Predictions of a model fitted to DFT for known or invented materials (not calculations).

ML-r²SCAN with HSE06 band edges predicts that Pt2Ge on 3C-SiC(001) (remark: this method failed a lab check) has a barrier height Φ_Bn of 0.65 eV.